Machine-learning estimates, not calculations

compound & symmetry & system & functional & remark & result \\
\hline
zinc-blende gallium phosphide & F4̄3m & Na-Be pair (NaGa–BeGa) & ML-HSE06 hybrid DFT & - & E_bind (Be_Ga[-1] + Na_Ga[0] → (Be_Ga-Na_Ga)[-1], positive means attraction) 0.43 eV \\
carbon & Fd3̄m & N-Al pair (Nᵢ–Al_C) & ML-predicted HSE06 hybrid DFT & shallow levels aren't counted & (0/-1) charge transition level above the VBM 3.18 eV \\
2H-tungsten diselenide & - & Si-K pair (SiW–KW) & ML-estimated HSE06 hybrid DFT & shallow levels aren't counted & (-1/-2) charge transition level above the VBM 0.89 eV \\
α-quartz silica & P3₂21 & Nb-Ga pair (NbSi–GaO) & ML-estimated HSE06 hybrid DFT & - & E_bind (Fermi energy at the valence band edge, positive means attraction) -0.39 eV \\
diamond cubic Si & Fd-3m & Ag on Si's site next to interstitial Cu & ML-estimated HSE06 hybrid DFT & - & E_bind (Ag_Si[-1] + Cuᵢ[0] → (Ag_Si-Cuᵢ)[-1], positive means attraction) 1.27 eV \\
w-aluminum nitride & - & Ni-Fe pair (NiAl–FeAl) & ML-HSE06 hybrid DFT & - & E_bind (Fermi energy at the conduction band edge, positive means attraction) -0.66 eV \\
HfSiO4 & I41/amd & Cl on O's site next to F on O's site & estimated HSE06 hybrid DFT & - & E_bind (Cl_O[-1] + F_O[-1] → (Cl_O-F_O)[-2], positive means attraction) 0.28 eV \\
alpha-alumina & R3̄c & Cr-vacancy pair (Crᵢ–v_O) & ML-HSE06 hybrid DFT & shallow levels aren't counted & (+2/+1) charge transition level above the VBM 3.7 eV \\
IGZO & P2/m & Sr-Sn pair (SrGa–SnGa), ordered arrangement of the alloy atoms & ML-estimated HSE06 hybrid DFT & - & E_bind (Sn_Ga[+1] + Sr_Ga[-1] → (Sn_Ga-Sr_Ga)[0], positive means attraction) 0.36 eV \\
fluorite calcium fluoride & - & Be-As pair (BeCa–AsCa) & surrogate HSE06 hybrid DFT & shallow levels aren't counted & (+3/+1) charge transition level above the VBM 2.41 eV \\
hexagonal gallium nitride & - & Zr-C pair (ZrGa–CGa) & ML-estimated HSE06 hybrid DFT & - & E_bind (C_Ga[+1] + Zr_Ga[+1] → (C_Ga-Zr_Ga)[+2], positive means attraction) 0.04 eV \\
cubic scandium oxide & - & Zn-Si pair (ZnSc–SiSc) & estimated HSE06 hybrid DFT & shallow levels aren't counted & (-2/-4) charge transition level above the VBM 5.69 eV \\
zinc-blende ZnS & - & Zr–vacancy pair moving on the Zn sublattice, neutral charge state & surrogate r2SCAN meta-GGA & - & migration barrier 1.57 eV \\
4H-silicon carbide & P6₃mc & H-Au pair (Hᵢ–Au_Si) & estimated HSE06 hybrid DFT & shallow levels aren't counted & (0/-1) charge transition level above the VBM 1.24 eV \\
zinc-blende ZnSe & F4̄3m & C-Be pair (Cᵢ–Beᵢ) & surrogate HSE06 hybrid DFT & shallow levels aren't counted & (+1/0) charge transition level above the VBM 2.03 eV \\
bixbyite yttrium oxide & - & interstitial Nb diffusion, 5+ charge state & surrogate HSE06 hybrid DFT & - & migration barrier 2.03 eV \\
rutile tin dioxide & - & Hf-Ca pair (HfSn–CaSn) & surrogate HSE06 hybrid DFT & shallow levels aren't counted & (0/-1) charge transition level above the VBM 0.94 eV \\
beta-gallium oxide & - & Ni-Al pair (Niᵢ–Al_Ga) & ML-estimated HSE06 hybrid DFT & shallow levels aren't counted & (+2/+1) charge transition level above the VBM 2.5 eV \\
zinc-blende boron nitride & - & interstitial Au diffusion, 1- charge state & surrogate r2SCAN meta-GGA & - & migration barrier 3.02 eV \\
CdTe & F-43m & Ta migration by the interstitial mechanism, zinc-blende, charge +2 & estimated r2SCAN meta-GGA & - & migration barrier 1.19 eV \\
rutile germanium dioxide & - & Be–vacancy pair moving on the Ge sublattice, 6- charge state & ML-HSE06 hybrid DFT & - & migration barrier 2.2 eV \\
LaAlO3 & R-3c & Cr migration by the interstitial mechanism, rhombohedral, charge +2 & surrogate r2SCAN meta-GGA & - & migration barrier 1.72 eV \\
B3 aluminum arsenide & - & Ta-C pair (TaAl–CAs) & estimated HSE06 hybrid DFT & shallow levels aren't counted & (+1/0) charge transition level above the VBM 1.29 eV \\
La2O3 & P-3m1 & Pd migration by the interstitial mechanism, hexagonal, charge +1 & ML-predicted r2SCAN meta-GGA & - & migration barrier 0.82 eV \\